# Neural-network predictions for real and hypothetical materials (not calculations)

Q: What does ML-r²SCAN+rVV10 give for monoclinic As2Te3 (001) covered by hexagonal Hf5Ge3 (10-10) (remark: this method failed a lab check)?
A: The separation work is 2.91 J m⁻².

Task: estimate the ML-DFT-r2SCAN result for the W3Ta/a-SiO2 interface (remark: a learned potential made the glass; this method failed a lab check).
Answer: Φm,eff 4.11 eV

Task: estimate the ML-DFT-r2SCAN result for amorphous aluminum hafnium oxide (Hf/(Al+Hf) = 0.13) (remark: a learned potential made the glass).
Answer: zero-frequency dielectric constant 9.9

Task: estimate the ML-r²SCAN+rVV10 result for a film of CuAu (101) on ZrO2 (001) (baddeleyite type) (remark: this method failed a lab check).
Answer: ideal work of separation (W_sep) 0.96 J m⁻²

Q: What does ML-DFT-r2SCAN give for CdTe (110) contacted by NiGa?
A: The areal energy density of the interface is 0.98 J m⁻².

Task: estimate the ML-DFT-r2SCAN result for sodium bismuthate (NaBiO3) [C2/m, monoclinic].
Answer: formation energy -1.25 eV per atom

Task: estimate the ML-r²SCAN+rVV10 result for Ga(010) on LiNbO3(11−20) (lithium niobate structure) (remark: this method failed a lab check).
Answer: ideal work of separation (W_sep) 0.76 J m⁻²

Task: estimate the ML-DFT-PBEsol result for Sr6Y3Si3C4N2 [I4mm, tetragonal].
Answer: shear modulus of elasticity 39.3 GPa

Task: estimate the ML-DFT-r2SCAN result for neutral V(Pt) in Nb2PdPt6 [C2/m, monoclinic] (Pt-rich growth conditions).
Answer: formation energy E_f 1.59 eV

Task: estimate the ML-DFT-r2SCAN result for Bi15Mg32GaO72 [P3].
Answer: formation energy -2.03 eV per atom

Task: estimate the ML-r²SCAN+rVV10 result for amorphous Al48Hf29Si23 oxide (remark: a learned potential made the glass).
Answer: material density 5.02 g cm⁻³

Q: What does ML-DFT-HSE06 give for K2SeO3 [P-3, trigonal]?
A: The formation energy is -1.49 eV per atom.

Q: What does ML-r²SCAN with HSE06's shift give for amorphous Pb39Ge30Te31 oxide (remark: a learned potential made the glass; this method failed a lab check)?
A: The estimated optical gap E_opt from Tauc extrapolation is 3.68 eV.

Q: What does ML-DFT-r2SCAN give for La2Zn3In [Fmmm, orthorhombic]?
A: The formation energy is -0.46 eV per atom.

Task: estimate the ML-RPBE result for the Pr3InN (110) surface [Pm-3m, cubic].
Answer: ΔE_C (RPBE) 2.39 eV

Q: What does ML-DFT-r2SCAN give for VAl3B8 [P6/mmm]?
A: The estimated VBM–CBM gap is 0.00 eV.

Q: What does ML-r²SCAN+rVV10 with HSE06 band edges give for R-3m SrCeN2(10-14) on R-3m NaHF2(11-20)?
A: The valence band offset of SrCeN2 with respect to NaHF2 is 6.13 eV.

Task: estimate the ML-r²SCAN+rVV10 on a learned potential's paths result for antimony interstitial migration in Ta9Sb4As3Se12 [P1, triclinic] (path: the easiest).
Answer: migration energy ΔEm 0.62 eV

Task: estimate the ML-HSE06 + spin-orbit coupling result for the interface of In0.3125Al0.6875As0.375Sb0.625 with In0.0625Al0.9375As0.3125Sb0.6875 on In0.6875Al0.3125As(001) (remark: this method failed a lab check).
Answer: conduction band offset of In0.0625Al0.9375As0.3125Sb0.6875 with respect to In0.3125Al0.6875As0.375Sb0.625 -0.05 eV

Task: estimate the ML-r²SCAN with HSE06 band edges result for Se(As) in CdAlAsSe [R3m, rhombohedral] (remark: further charges may be stable).
Answer: (0/+1) thermodynamic transition level above the valence band edge 2.02 eV

Q: What does ML-DFT-HSE06 give for Se on Al's site in Ba3Al5Ga3TeSe16 [P4/nbm] (remark: further charges may be stable)?
A: The (-1/0) thermodynamic transition level above the valence band edge is 0.93 eV.

Task: estimate the ML-DFT-r2SCAN result for Hf3Ag8CO12 [P-6, hexagonal].
Answer: shear modulus of elasticity 23.4 GPa

Q: What does an ML model of the study of adsorption in HSE06 (starting from r²SCAN's structures) give for the Sc3GeS2 (101) surface [Immm, orthorhombic]?
A: The E_ads of CH3 (HSE06) is 0.54 eV.

Task: estimate the ML-r²SCAN+U result for Mn2TiO6 [I-4, tetragonal].
Answer: bulk elastic modulus 195 GPa